Estimates for ideal, clean interfaces

crystal; functional; remark; work of separation [J m⁻²]
trigonal MgO₂H₂(0001) on orthorhombic disilicon dinitride oxide (100); surrogate r2SCAN+rVV10; -; 1
Pnma NiGe(001) on Pm-3m HoHg(100); surrogate r2SCAN+rVV10; -; 3.18
hexagonal Pt₂Si₃(0001) on face-centered cubic nickel(111); surrogate r2SCAN+rVV10; -; 4.03
WC-type zirconium monotelluride (101̄0) on orthorhombic Sr₂Sn(001); surrogate r2SCAN+rVV10; this method failed a lab check: work of separation; 0.84
B2 VTc(110) on MAX-phase Ti₂AlN(0001); surrogate r2SCAN+rVV10; -; 5.33
rhombohedral B₁₃C₂(011̄2) on tetragonal Zr₃Te(110); surrogate r2SCAN+rVV10; -; 5.47
Pm-3m TiIr3(110) on I4/mcm Zr2Ni(110); surrogate r2SCAN+rVV10; -; 5.75
tetragonal Y₂BiO₂(001) on rhombohedral barium hexafluorosilicate (112̄0); surrogate r2SCAN+rVV10; this method failed a lab check: work of separation; 0.73
NaCl-type lanthanum bismuthide (100) on trigonal praseodymium oxysulfide (0001); surrogate r2SCAN+rVV10; this method failed a lab check: work of separation; 0.76
cubic SrTl(110) on cubic scandium fluoride (110); surrogate r2SCAN+rVV10; this method failed a lab check: work of separation; 1.22
Pm-3m FeRh(111) on P21/c Co2Al9(101); surrogate r2SCAN+rVV10; -; 3.8
osmium(0001)/ditungsten carbide (111) interface; surrogate r2SCAN+rVV10; this method has passed no lab check, and failed one on pairs that react; 4.4
cubic iron(110) on cubic Laves phase NdPt₂(100); surrogate r2SCAN+rVV10; -; 3.54
orthorhombic ZrPtGe(100) on tetragonal Ga₂AsP(100) [zincblende (110)]; surrogate r2SCAN+rVV10; this method failed a lab check: work of separation; 2.61
titanium disilicide (010) [Cmcm] on monoclinic scandium niobate (110); surrogate r2SCAN+rVV10; this method failed a lab check: work of separation; 1.57
strontium(001)/dinickel silicide (210) interface; surrogate r2SCAN+rVV10; this method has passed no lab check, and failed one on pairs that react; 1.87
cubic Nb₃Pt(100) on ferroelectric orthorhombic zirconia(100); surrogate r2SCAN+rVV10; this method failed a lab check: work of separation; 2.84
kesterite Cu₂ZnGeTe₄(001) on half-Heusler ZrCoBi(100); surrogate r2SCAN+rVV10; -; 2.04
hexagonal rhenium(0001) on β-PbF₂(111); surrogate r2SCAN+rVV10; this method failed a lab check: work of separation; 0.85
tetragonal strontium hydride chloride (001) on hexagonal boron nitride (0001); surrogate r2SCAN+rVV10; -; 0.22
rocksaline MgMoN₂(0001) on orthorhombic RbO(011); surrogate r2SCAN+rVV10; -; 0.75
P4/nmm NdOCl(001) on R-3m Ba3P2O8(0001); surrogate r2SCAN+rVV10; -; 0.26
tetragonal barium orthoplumbate (110) on cuprite cuprous oxide (110); surrogate r2SCAN+rVV10; -; 1.48
cubic Ir₃Ge₇(100) on stannite Cu₂CdGeTe₄(001); surrogate r2SCAN+rVV10; this method failed a lab check: work of separation; 1.16
cubic cobalt aluminide (100) on cubic indium antimonide (100); surrogate r2SCAN+rVV10; this method failed a lab check: work of separation; 3.6
Pt(001) on Ta2C(01−12) (anti-CdI2 structure); surrogate r2SCAN+rVV10; this method has passed no lab check, and failed one on pairs that react; 5.31
Cmcm YGe(111) on I4/mmm Na4OI2(001); surrogate r2SCAN+rVV10; this method failed a lab check: work of separation; 0.42
R-3m Bi4Se3(0001) on I-42m Zr3GeO8(001); surrogate r2SCAN+rVV10; this method failed a lab check: work of separation; 0.39
tetragonal barium peroxide (001) on hexagonal SrAgP(0001); surrogate r2SCAN+rVV10; -; 0.81
orthorhombic Y₃Ge₅(010) on hexagonal LaGa₂(0001); surrogate r2SCAN+rVV10; -; 1.96
β-W(111) on trigonal Sb₂Te(0001); surrogate r2SCAN+rVV10; -; 3.26
tantalum nitride (101̄1) [P6̄2m] on fcc lead(100); surrogate r2SCAN+rVV10; -; 1.42